# A fitted model's guesses (not simulated directly)

compound  symmetry  case  functional  result
HfP2Se6  C2  temperature: 300  ML-r2SCAN+rVV10  κL (avg., isotopically pure, 300 K, r2SCAN-BTE) 2.17 W/(m K)
CaSeO4  R-3c  calculated at 300 K  ML-r2SCAN  lattice contribution to thermal conductivity in the isotopically pure limit 3.16 W/(m K)
BaMg2P2O8  I41/acd  calculated at 300 K  ML-r2SCAN  lattice contribution to thermal conductivity in the isotopically pure limit 3.05 W/(m K)
Ca3Mg6Zn3Si2GeN12  P-1  -  ML-r2SCAN  κL (avg., isotopically pure, 300 K, r2SCAN-BTE) 3.9 W/(m K)
Li2HfTiIr2GeSi  R3m  temperature: 300  ML-r2SCAN  κL (avg., isotopically pure, 300 K, r2SCAN-BTE) 10.1 W/(m K)
La2CaWO6  Pbam  calculated at 300 K  ML-r2SCAN+U  lattice contribution to thermal conductivity in the isotopically pure limit 2.99 W/(m K)
MgGa2SiN4  Pmn21  temperature: 300  ML-r2SCAN  κL (avg., isotopically pure, 300 K, r2SCAN-BTE) 87 W/(m K)
Ba2SnP2  P21/c  calculated at 300 K  ML-r2SCAN+rVV10  lattice contribution to thermal conductivity in the isotopically pure limit 1.98 W/(m K)